Learned estimates of DFT results for known or invented materials (not calculations)

Ba₂Cu₂In₄S₃Se₆ (P3) | ML-DD-r2SCANH with spin-orbit coupling | lowest direct band-to-band transition energy minus band gap in DD-r2SCANH 0.00 eV
BaO₃Sb₂SiY₂ (R3) | ML-DD-r2SCANH with spin-orbit coupling | lowest direct band-to-band transition energy minus band gap in DD-r2SCANH 0.33 eV
Br₃Cl₃LiNaPb₂ (Cm) | ML-DD-r2SCANH with spin-orbit coupling | lowest direct band-to-band transition energy minus band gap in DD-r2SCANH 0.05 eV
Bi₃Al₅O₁₂ (bismuth aluminum oxide) (Ia3̄d) | ML-DD-r2SCANH | lowest direct band-to-band transition energy minus band gap in DD-r2SCANH 0.03 eV
Ru2SnS6 (Pbcn) | ML-DD-r2SCANH with spin-orbit coupling | lowest direct band-to-band transition energy minus band gap in DD-r2SCANH 0.08 eV
YAl2Fe2TeO11 (P-1) | ML-DD-r2SCANH with spin-orbit coupling | lowest direct band-to-band transition energy minus band gap in DD-r2SCANH 0.05 eV
Ca₂HgSe₃ (calcium mercury selenide) (Cc) | ML-DD-r2SCANH with spin-orbit coupling | lowest direct band-to-band transition energy minus band gap in DD-r2SCANH 0.01 eV
Ca₆SnO₈ (calcium tin oxide) (Fm3̄m) | ML-DD-r2SCANH with spin-orbit coupling | lowest direct band-to-band transition energy minus band gap in DD-r2SCANH 0.01 eV